Throughout this document, values are a machine-learned model's estimates of what the named functional would produce, not calculations or measurements. Some random noise has been added.

The interfacial segregation energy (energy at the preferred interface site, taking the semiconductor interior as zero) for substitutional Se at the W (bcc)/Si(001) interface (remark: an idealized interface), according to ML-r2SCAN, is about -2.1 eV.
The ML-r2SCAN number for the relaxed separation work of Ce(001) bonded to TaSi2(10-11) (C40 structure) with C at an areal density of 9.9 nm^-2 in between (remark: not checked against measurements) is 2.1 J/m2.
Entry for Al at a site normally held by Mg with Ga at a site normally held by Mg as its nearest neighbour in MgO: ML-HSE06 neutral-pair binding energy = 0.4 eV.
The predicted incremental interstitial binding energy for silicon containing Ni at an interstitial site attached to the Ga4V cluster (remark: all defects neutral), using ML-HSE06, is 1.77 eV.
With ML-r2SCAN+rVV10, the interfacial work of separation (both surfaces relaxed, impurity retained by the one that binds it more strongly) for the interface between Rh(111) and lithium niobate-type LiNbO3(11-20) containing an amount of O equivalent to 0.84 ML (remark: this method failed a lab check: a work of adhesion's change between two substrates) is about 0.5 J/m2.
Q: What is the ML-HSE06 defect binding energy (pair and separate parts all uncharged, positive means bound) for Ni substituting for Ge and Hf at a site normally held by Si in adjacent positions in the SiGe, ordered as zinc blende (the real alloy is random) lattice? A: 1.59 eV.
For In on a host lattice site at the buried interface of Ni2Si-covered SiGe(001) (remark: an idealized interface), we find the ML-r2SCAN segregation energy (dopant energy at the best interface site minus that inside the semiconductor) to be -0.8 eV.
Turning to the ZrSi/Ge(001) heterointerface hosting Be substituting for Ge (remark: an idealized interface), the ML-r2SCAN minimum segregation energy (interface minus semiconductor interior, at the most favourable site) amounts to -1.1 eV.
If ML-r2SCAN is used for an overlayer of Cu(111) on rhombohedral trifluoride-type AlF3(01-12) with a sheet density of 4.2e14 S atoms per cm² at the buried interface (remark: not checked against measurements), the resulting relaxed work of separation (impurity left on the energetically preferred surface) is about 0.7 J/m2.
The ML-r2SCAN data give the interface segregation energy for a single In atom replacing Si at the interface of amorphous Zr0.9Al0.1O1.95 on Si(001) (remark: an idealized interface; a learned potential made the glass) as 0.0 eV.
As for one Zn atom in place of a host Ge atom located at the Ge(001)/YPd3 boundary (remark: an idealized interface), the interfacial segregation energy with ML-r2SCAN comes out at about -0.3 eV.
The entry for an interstitial Ni atom paired with Cr occupying one Si site at nearest-neighbour distance in SiGe, ordered as zinc blende (the real alloy is random) records the ML-HSE06 pair binding energy (energy of the isolated neutral defects minus that of the neutral pair) as about 1.3 eV.
As for a single Cu atom replacing Ce adjacent to vanadium occupying one Ce site in CeO2, the pairing energy (isolated neutral defects minus neutral pair, positive if bound) with ML-HSE06 comes out at about 3.0 eV.
